Estimates for ideal, clean interfaces

{"compound": "cubic Nb3Sn(100)/tetragonal HfSiS(001) junction", "method": "surrogate r2SCAN+rVV10", "interface separation energy [J/m^2]": 1.47}
{"compound": "TiAl(101)–TiC(110) interface", "method": "surrogate r2SCAN+rVV10", "remark": "this method has passed no lab check, and failed one on pairs that react", "work of interfacial separation per unit area [J/m^2]": 4.47}
{"compound": "orthorhombic TlF(100)/orthorhombic LaBO3(100) junction", "method": "surrogate r2SCAN+rVV10", "interface separation energy [J/m^2]": 0.38}
{"compound": "orthorhombic YGe3(010)/orthorhombic FeP2(010) junction", "method": "surrogate r2SCAN+rVV10", "remark": "this method failed a lab check: work of separation", "interface separation energy [J/m^2]": 2.19}
{"compound": "Ce(001)–TaB(101) interface", "method": "surrogate r2SCAN+rVV10", "remark": "this method has passed no lab check, and failed one on pairs that react", "work of interfacial separation per unit area [J/m^2]": 3.4}
{"compound": "pyrite-type PdSb2(110)/cubic Laves phase LuIr2(110) junction", "method": "surrogate r2SCAN+rVV10", "interface separation energy [J/m^2]": 3.14}
{"compound": "tetragonal TiSb2(110)/3C-Ag(100) junction", "method": "surrogate r2SCAN+rVV10", "interface separation energy [J/m^2]": 1.71}
{"compound": "cubic AgBr(100)/rhombohedral NaInSe2(10-14) junction", "method": "surrogate r2SCAN+rVV10", "interface separation energy [J/m^2]": 0.75}